Estimates for ideal, clean interfaces

Compound, Functional, Remark, Work of separation [J/m2]
SiO2 (101) [P41212] with an orthorhombic TiGe2 (001) overlayer, ML-r2SCAN+rVV10, this method failed a lab check: work of separation, 2.2
rhombohedral MoB2 (10-14) with a hexagonal WB2 (10-12) overlayer, ML-r2SCAN+rVV10, -, 4.65
tetragonal ZrO2 (100) with a tetragonal Co2B (211) overlayer, ML-r2SCAN+rVV10, this method failed a lab check: work of separation, 1.5
hexagonal Nb3S4 (11-20) with a cubic V3Sb (100) overlayer, ML-r2SCAN+rVV10, -, 2.06
I4/mcm Hf2Si(211) on Pm-3m TiTc(110), ML-r2SCAN+rVV10, -, 4.6
I-4 Cu2ZnSnS4(100) on I4/mmm BaO2(001), ML-r2SCAN+rVV10, -, 0.35
hexagonal TaSi2 (0001) with a MAX-phase Ti2AlN (0001) overlayer, ML-r2SCAN+rVV10, -, 4.85
P63/mmc MnBi(10-10) on P3221 SiO2(01-11), ML-r2SCAN+rVV10, this method failed a lab check: work of separation, 0.56
SiO2 (001) [P41212] with a hcp Os (10-11) overlayer, ML-r2SCAN+rVV10, this method failed a lab check: work of separation, 2.15
P4/mmm NbIr(101) on R-3m PtCoO2(0001), ML-r2SCAN+rVV10, -, 6.71
trigonal ThCu2P2 (0001) with a trigonal TiS2 (0001) overlayer, ML-r2SCAN+rVV10, -, 0.77
tetragonal AgLaOS (001) with a TiSi2 (010) [Fddd] overlayer, ML-r2SCAN+rVV10, this method failed a lab check: work of separation, 1.75
Al(111) on AlF3(10−10) (rhombohedral trifluoride structure), ML-r2SCAN+rVV10, this method failed a lab check: a work of adhesion's change between two substrates, 0.29
cubic Rb2Te (110) with a CrB-type NiB (010) overlayer, ML-r2SCAN+rVV10, this method failed a lab check: work of separation, 0.62
orthorhombic ZnSb (100) with a cubic AlAs (100) overlayer, ML-r2SCAN+rVV10, -, 1.58
hexagonal InGaO3 (0001) with an orthorhombic ZrSi (001) overlayer, ML-r2SCAN+rVV10, this method failed a lab check: work of separation, 1.78